Approximate values from a learned model for possibly hypothetical materials:

## lead zirconium tantalum oxide Pb15Zr16TaO48 (#1)
ML-r2SCAN results
density: 7.96 g/cm³

## Co7La2Si (Cmcm)
ML-r2SCAN results
magnetic moment: 0.860 μB per atom